| Compound | Symmetry | Method | Result |
|---|---|---|---|
| Hf3Ta12Co3Ni4 | #29 | ML-DFT (r2SCAN) | lightness in the CIE L*a*b* color space 80.8 |
| Ba2EuY2BSb2O13 | #1 | ML-r²SCAN+SOC | spin-splitting coefficient αVB 0.0846 eV Å |